Estimates for ideal, clean interfaces

YNi2 (111) (Fd-3m) on a MgCl2 (0001) (P-3m1) substrate by estimated r2SCAN+rVV10 (remark: this method failed a lab check: work of separation) → work of separation 0.4 J m⁻²